Predictions of a model fitted to DFT for known or invented materials (not calculations)

At the ML-HSE level, Sr2(O2)Cl2 in Cmce shows a predicted band gap of 5.12 eV.
At the ML-r²SCAN+rVV10 with HSE06 band edges level, calcium oxide (100)/barium metasilicate (001) shows a valence band offset of CaO with respect to BaSiO3 of 1.57 eV.